Properties predicted by machine learning for possibly hypothetical materials (not first-principles results)

formula, symmetry, functional, smallest principal Drude plasma energy ħω_p [eV]
VCo4NiTe12, P-31c, ML-r²SCAN+rVV10, 2.13
Ta3Re3B4, P2_1/c, ML-r²SCAN, 2.99
YIr, Pnma, ML-r²SCAN, 1.52
Sr6Ca9Al15Ga10Si5, Immm, ML-r²SCAN, 1.35
La14MgIn2Ga9, Ama2, ML-r²SCAN, 1.19
Mg2Pt3Ir, P63/mmc, ML-r²SCAN, 3.13
Sr2YIn2P4Pd3, C2/m, ML-r²SCAN, 1.35
La2Cu3Ti3, Amm2, ML-r²SCAN, 1.68
Y2PdZn6, P-3m1, ML-r²SCAN, 4.19
Ca2Pd3GaSn4, P-4m2, ML-r²SCAN, 3.87
Sr2PtAgN, P4/mmm, ML-r²SCAN, 3.03
Y2IrCu, R3m, ML-r²SCAN+rVV10, 3.46
VFe5Ni6, C2/m, ML-r²SCAN, 4.02
Y3RhSe2, Immm, ML-r²SCAN, 2.29
LaNi4Sc, P-6m2, ML-r²SCAN, 2.18
BaAg3Pt10Au10, I4/mmm, ML-r²SCAN, 3.44
Y4PtAg3, P4/mmm, ML-r²SCAN, 4.80
CaGa2PtSi, I4mm, ML-r²SCAN, 5.25
Mn2CoPd14Pt7Rh8, Immm, ML-r²SCAN, 4.04
CaYPdSn2, C2/m, ML-r²SCAN, 2.31
Ca3Y3Al5Ge6Rh6, P2/m, ML-r²SCAN, 1.75
Ba3InGaSi2, P-4m2, ML-r²SCAN, 0.67
Zr5Sn15Pt9O6, P42/mcm, ML-r²SCAN, 1.36
Al2PtSb, Amm2, ML-r²SCAN+rVV10, 3.77
Gd3Zr5Zn3Pd2, Cmm2, ML-r²SCAN, 1.64
Cr3TcN, Cmcm, ML-r²SCAN, 1.54
YPd4CuZn2, I4/mmm, ML-r²SCAN, 3.87
Y3SiSe2, Immm, ML-r²SCAN+rVV10, 3.74
CaPd2Ag2, I4/mmm, ML-r²SCAN, 4.76
LaYVSi4Pt3, R-3m, ML-r²SCAN, 1.58
HfTi6Ga4, P-6m2, ML-r²SCAN, 1.74
V2CrGa, Ama2, ML-r²SCAN, 1.99